formula, space group, method, estimated band gap [eV]
HfTaTi2Ga5N8, P63/mmc, ML-HSE, 0.0
monoclinic SnSi₆N₄, "P2₁, no. 4", ML-HSE, 1.5